# Output of a DFT surrogate for real and hypothetical materials (not first-principles results)

[ML-r²SCAN+rVV10 with HSE06 band edges] Fm-3m Al(100) on I-42d MgSiAs2(101), fit 2 (remark: this method failed a lab check): hole barrier height = 0.90 eV
[ML-r²SCAN+rVV10 with HSE06 band edges] P42/mnm RuO2(100) on P21/m V2O5(001) (remark: this method failed a lab check): hole barrier height = 2.48 eV